Within ML-HSE06, on the structure from r²SCAN+U, Na2NiTiO4 [C2/m] is found to have an electronic permittivity of 3.94.
The (010) face of Dy₂Ir₂Zn [Immm] was studied in ML-r2SCAN meta-GGA, where its surface energy equals 1.43 J/m².
Within ML-r²SCAN+U, YIrO₄ [P1̄] is found to have a shear modulus of 69 GPa.
Within ML-r²SCAN with HSE06's shift, amorphous 71.8SiO₂·28.2In₂O₃ (remark: a learned potential made the glass; this method failed a lab check) is found to have a predicted Tauc gap of 3.76 eV.
Fe₇₁Cu₁₄B₁₅ metallic glass was studied in ML-r2SCAN meta-GGA (remark: a learned potential made the glass), where its formation energy equals 0.10 eV/atom.
the Zn₀.₃₇₅Cd₀.₆₂₅Se–AlAs heterointerface (substrate: InP(001)) was studied in ML-HSE06 + SOC (remark: this method failed a lab check), where its electron barrier from the first layer into the second equals 0.61 eV.
The (100) face of SrNa₂O₂ [I4₁/amd] was studied in ML-r2SCAN meta-GGA, where its ionization energy equals 3.25 eV.
a-Si₀.₆₁La₀.₃₉O₀.₅₂₄N₀.₈₅₄ was studied in ML-r²SCAN+rVV10 (remark: a learned potential made the glass), where its Young's modulus equals 116 GPa.
SrPdCd₄ [P4/n] was studied in ML-r2SCAN meta-GGA, where its formation energy equals -0.35 eV per atom.
amorphous As26Te16Se58 was studied in ML-r²SCAN with HSE06's shift (remark: a learned potential made the glass; this method failed a lab check), where its predicted Tauc gap equals 1.23 eV.
Within ML-r2SCAN meta-GGA, BSn₂Zn [P4/mmm] is found to have a plasma frequency of 7.67 eV.
Within ML-r²SCAN+rVV10, a-Si₀.₉₄Ti₀.₀₆O₁.₄₅₅N₀.₃₆₄ (remark: a learned potential made the glass) is found to have a density of 2.50 g/cm³.
Within ML-r²SCAN+rVV10, Sc₂O₂S (0001) [P6₃/mmc]/ZnO (101̄0) [P6₃mc], lattice match 2 (remark: this method failed a lab check) is found to have a work of separation of 1.14 J/m².
Within ML-GW (G0W0@r²SCAN), Cu₂BeBiTe₄ [I4̄2m] is found to have a predicted band gap of 0.31 eV.
amorphous SiO₂/HfO₂ with a mixed-oxide dipole layer (50% Ga, 50% Th) was studied in ML-r2SCAN meta-GGA (remark: a learned potential made the glass; this method failed a lab check; the HfO2 is largely crystalline), where its threshold shift equals -0.144 V.
Within ML-PBE0, BaZn2O3 [Immm] is found to have an electronic permittivity of 4.05.
Within ML-r²SCAN with HSE06 band edges, Na on the Zn site in Na₁₄Zn₂O₉ [P3̄] (remark: further charges may be stable) is found to have a transition level above valence band (0/-1) of 1.57 eV.
Sc₄Si₇ [P4/mmm] was studied in ML-GGA-PBEsol, where its predicted band gap equals 0.00 eV.
Within ML-r2SCAN meta-GGA, the (013) face of Li₄Bi₃ [Pmmm] is found to have a work function of 3.78 eV.
La2RuSn4 [Amm2] was studied in ML-r2SCAN meta-GGA, where its predicted band gap equals 0.00 eV.
the Al₀.₆₂₅Ga₀.₃₇₅P₀.₃₁₂₅Sb₀.₆₈₇₅–AlAs₀.₃₇₅P₀.₆₂₅ heterointerface (substrate: InP(110)) was studied in ML-HSE06 + SOC (remark: this method failed a lab check), where its hole barrier from the first layer into the second equals 0.81 eV.
Ti₃P₆C₈ [P6₃] was studied in ML-r2SCAN meta-GGA, where its shear modulus equals 117 GPa.
The (112̄0) face of Ta₃C₂S [R3m] was studied in ML-r2SCAN meta-GGA, where its surface energy equals 1.84 J/m².
Within ML-r2SCAN meta-GGA, TaRh₂P₂ [P3̄m1] is found to have a plasma frequency of 4.77 eV.